Estimates, from a fitted model

compound | ML-estimated atomic volume Ω [Å³]
HoGa₂Ge₃ (Cmc2₁) = 19.71
HoSn₆Ru₆ = 18.53
K₂Ti₆H₉S₄NO₂ = 12.77
Ca₃TiBr₂O₄ = 17.71
Bi2H8AuSe2N4Cl = 14.36
Ca5Br2Se4O12 = 16.34
V₃AgTe₂O₁₂ (P1̄) = 13.27
Al4Nb = 16.16
MgAu2.7Ag0.3 = 16.88
HfP₂C₃NO₆F = 17.09
Co3Ge3Ag2 = 14.23
Y₀.₅Tm₀.₅FeGe₂O₇ = 12.14
Sc₃Au₆Cu₄ = 16.02
Y₅Sb₄Se = 28.2
Fe2Au5Cl21 = 26.1
NiP₂Pb₂Te₉ = 30.0
La3ZrAs5 = 23.9
Gd₁.₈Ce₀.₂In = 29.3
CuIn2Te3Cl = 30.7
Li2Mo3P2O15 = 12.44
SrHoFe₂O₅ = 12.41
Ag₄H₅O₂NF₂ = 11.69
Ho0.98Dy0.02Hg3 = 22.5
H₂I₀.₂Cl₀.₈N₅O = 12.78
Zn0.91Mn0.09O = 12.10
Ag₂Gd₃Pt₇ = 18.12
BaAsF7 = 14.05
Cd₂YbHoS₆ (P2₁/c) = 22.9
ordered K₀.₅Cs₀.₅ErSe₂ = 29.9
RbC₆Cl₄O₂ (P2₁2₁2₁) = 18.32
CrAgSe1.4O0.6 = 17.65
LiAl₀.₄₁Fe₀.₅₉Si₂O₆ = 11.12